Surrogate-model predictions

At the surrogate HSE06 level, Ag on Al's site next to Si on O's site in α-Al2O3 shows a binding energy (positive if they attract) (Ag_Al(-2) + Si_O(+2) → Ag_Al–Si_O(0)) of 3.39 eV.
At the ML-estimated HSE06 level, a single Te atom replacing Sb and Ge on the Ga sublattice on neighbouring sites in zinc-blende GaSb (remark: shallow levels aren't counted) shows an energy of the +2/0 transition above the valence band top of 0.53 eV.
At the surrogate HSE06 level, La_Cd with a neighbouring V_Cd with charge -1 in zinc-blende CdTe shows a migration barrier of 1.47 eV.
At the estimated r2SCAN level, interstitial Mn diffusion in SiC (P63mc) (4H, charge +1) shows a migration enthalpy of 3.25 eV.
At the surrogate r2SCAN level, the +3 state of Re in interstitial configuration in HfO2 (polar orthorhombic) shows an activation energy for migration of 2.83 eV.
According to ML-HSE06, Na at an interstitial site in the first coordination shell of a single Mg atom replacing Ga in zinc-blende GaP (F-43m) has an association energy for Mg_Ga(-1) + Na_i(+1) → Mg_Ga–Na_i(0) of 0.48 eV.
At the ML-HSE06 level, the Ag_Si-Fe_i pair in diamond cubic Si (Fd-3m) (remark: shallow levels aren't counted) shows a transition level above valence band (+1/0) of 0.53 eV.
According to ML-HSE06, the Zn_B substitutional defect and a single Be interstitial on neighbouring sites in c-BN has a binding energy at E_F = the conduction band's bottom of 0.72 eV.
According to ML-HSE06, a P_Ca substitution paired with a Si_Ca substitution in fluorite CaF2 (remark: shallow levels aren't counted) has a charge transition level (-1/-3) below the conduction band minimum of 1.52 eV.
At the ML-predicted HSE06 level, the nearest-neighbour pair of a vacant N site and one Te atom in place of a host N atom in wurtzite AlN (P63mc) (remark: shallow levels aren't counted) shows a +3/+2 level, VBM-referenced of 0.51 eV.
According to estimated HSE06, a Hf_Ge substitution next to a Li atom occupying a Ge site in quartz-type GeO2 has a binding energy (positive if they attract) (Hf_Ge(0) + Li_Ge(-1) → Hf_Ge–Li_Ge(-1)) of 1.08 eV.
At the ML-HSE06 level, a single Ti atom replacing Al and Si substituting for Al on neighbouring sites in rhombohedral LaAlO3 shows a binding energy of the complex formed via Si_Al(+1) + Ti_Al(+1) → Si_Al–Ti_Al(+2) of -0.03 eV.
At the surrogate HSE06 level, Fe on Ti's site next to Mo on Sr's site in tetragonal SrTiO3 (remark: shallow levels aren't counted) shows a (-1/-2) level measured from the valence band maximum of 3.27 eV.
At the estimated HSE06 level, the first-neighbour pair formed by an interstitial H atom and one K atom in an interstitial position in α-quartz SiO2 shows a defect-pair binding energy for H_i(+1) + K_i(+1) → H_i–K_i(+2) of -0.99 eV.
According to surrogate HSE06, the nearest-neighbour pair of a single H interstitial and the Fe interstitial in cubic Y2O3 has a complex binding energy with E_F at the conduction band's bottom of 0.04 eV.
At the ML-predicted HSE06 level, Sc on the Hf sublattice directly beside the Li-on-Zr substitution in Hf0.5Zr0.5O2 in hafnia's polar orthorhombic form, with Hf and Zr in alternate (001) planes (remark: shallow levels aren't counted) shows a -2/-4 level relative to the VBM of 1.93 eV.
At the surrogate HSE06 level, a complex of an empty In lattice site and the Na_Ga substitutional defect at nearest-neighbour separation in CuAu-I ordered InGaAs2 (P-4m2) (an ordered alloy) shows an energy gain upon Na_Ga(-1) + v_In(-1) → Na_Ga–v_In(-2) of 0.74 eV.
At the ML-predicted HSE06 level, Si occupying one Ga site in the first coordination shell of a single Ca atom replacing Zn in crystalline InGaZnO4, with Ga and Zn ordered in rows shows a binding energy of the +1 complex of 0.14 eV.
According to surrogate r2SCAN, Hf(i) in the 0 charge state in Ge (diamond-cubic) has a migration barrier of 1.75 eV.
According to ML-HSE06, the Mg_Zr-W_Zr pair in monoclinic ZrO2 (remark: shallow levels aren't counted) has a ε(0/-1) measured down from the conduction band edge of 1.81 eV.
At the surrogate HSE06 level, the Nb_C-S_C pair in C (Fd-3m) shows a pair binding energy at total charge +3 of -1.96 eV.
At the ML-estimated HSE06 level, Al on Zn's site next to interstitial Be in cubic ZnTe (remark: shallow levels aren't counted) shows a E(+3/+1) − E_VBM of 0.92 eV.
At the ML-HSE06 level, one Hf atom in place of a host Si atom adjacent to Fe occupying one Si site in β-Si3N4 (P63/m) shows a binding energy with the Fermi level at the valence band's top of 0.27 eV.
According to ML-predicted HSE06, Te substituting for S and Fe at an interstitial site on neighbouring sites in 2H-WS2 (P63/mmc) has an energy released by the reaction Te_S(0) + Fe_i(+1) → Te_S–Fe_i(+1) of -0.04 eV.